# Values estimated by a neural network for real and hypothetical materials

With ML-DFT (r2SCAN), we obtain for tetragonal WMnPd6 (P4/mmm, #123) a stiffness matrix element C11 of 280 GPa. Calculations on orthorhombic SrIr2Gd2 (Fddd, #70) with ML-DFT (r2SCAN) yield a stiffness matrix element C11 of 111 GPa. With ML-DFT (r2SCAN), we obtain for N7Pt (R-3m) a stiffness matrix element C11 of 67 GPa. With ML-r2SCAN+U, we obtain for MgTi7V7O24(SO4) (P1) a stiffness matrix element C11 of 219 GPa. With ML-DFT (r2SCAN), we obtain for orthorhombic strontium niobium oxynitride (Ima2, #46) a stiffness matrix element C11 of 307 GPa. Calculations on rhombohedral Sc4PdCu2Al (R-3m, #166) with ML-DFT (r2SCAN) yield a stiffness matrix element C11 of 160 GPa. With ML-DFT (r2SCAN), we obtain for tetragonal Li2ZnHfS4 (I-42m, #121) a stiffness matrix element C11 of 69 GPa. With ML-r2SCAN+U, we obtain for Ag2PdS2O6 (C2/m) a stiffness matrix element C11 of 75 GPa. Calculations on orthorhombic PaVSe3 (Pnma, #62) with ML-DFT (r2SCAN) yield a stiffness matrix element C11 of 122 GPa. Calculations on rhombohedral Sr3Ru2IrO9 (R-3m, #166) with ML-DFT (r2SCAN) yield a stiffness matrix element C11 of 279 GPa. With ML-DFT (r2SCAN), we obtain for monoclinic ZrCo3Ni2Ir (C2/m, #12) a stiffness matrix element C11 of 321 GPa. Calculations on Na2MnF6 (R3) with ML-r2SCAN+U yield a stiffness matrix element C11 of 52 GPa. Calculations on Co8MgBa2 (C2/m) with ML-DFT (r2SCAN) yield a stiffness matrix element C11 of 107 GPa. With ML-r2SCAN+U, we obtain for monoclinic Ag2PdMo2O6 (C2/m, #12) a stiffness matrix element C11 of 179 GPa. Calculations on Rb2PrBr5 (Pnma) with ML-r2SCAN+rVV10 yield a stiffness matrix element C11 of 28 GPa. With ML-DFT (r2SCAN), we obtain for trigonal Ba3Cu8Ge4 (P-3m1, #164) a stiffness matrix element C11 of 120 GPa. With ML-DFT (r2SCAN), we obtain for VNi5 (P-62m) a stiffness matrix element C11 of 364 GPa. With ML-r2SCAN+U, we obtain for monoclinic Ba8Co7O21 (Cc, #9) a stiffness matrix element C11 of 175 GPa. Calculations on tetragonal Mg2Al2Si (P4/mbm, #127) with ML-DFT (r2SCAN) yield a stiffness matrix element C11 of 108 GPa. Calculations on orthorhombic Ba2CoAs2 (Ibam, #72) with ML-r2SCAN+rVV10 yield a stiffness matrix element C11 of 73 GPa. Calculations on Li2SeO3 (P21/c) with ML-DFT (r2SCAN) yield a stiffness matrix element C11 of 78 GPa. Calculations on Ra2CdS3 (P-3m1) with ML-r2SCAN+rVV10 yield a stiffness matrix element C11 of 78 GPa. Calculations on trigonal CaTi28Al6Fe27Pd7 (P3m1, #156) with ML-DFT (r2SCAN) yield a stiffness matrix element C11 of 250 GPa. With ML-r2SCAN+rVV10, we obtain for monoclinic ordered Cs0.4Li0.6Br (C2/m, #12) a stiffness matrix element C11 of 27 GPa. With ML-r2SCAN+rVV10, we obtain for monoclinic C26H31ClO3 (P2_1/c, #14) a stiffness matrix element C11 of 15 GPa. With ML-DFT (r2SCAN), we obtain for trigonal Ta7CdMo7Pd5Rh42 (P31m, #157) a stiffness matrix element C11 of 463 GPa. Calculations on tetragonal HgGe2Bi2 (I4_1/amd, #141) with ML-r2SCAN+rVV10 yield a stiffness matrix element C11 of 66 GPa. Calculations on orthorhombic Ho2Sr4O7 (Cmcm, #63) with ML-r2SCAN+rVV10 yield a stiffness matrix element C11 of 190 GPa. With ML-DFT (r2SCAN), we obtain for cubic Cu7Ag (Fm-3m, #225) a stiffness matrix element C11 of 185 GPa. With ML-DFT (r2SCAN), we obtain for tetragonal BaHfOS2 (P4/mmm, #123) a stiffness matrix element C11 of 223 GPa. With ML-r2SCAN+rVV10, we obtain for Cu2SnBTe4 (I-42m) a stiffness matrix element C11 of 77 GPa. Calculations on tetragonal SrZnGe3 (I4mm, #107) with ML-DFT (r2SCAN) yield a stiffness matrix element C11 of 81 GPa.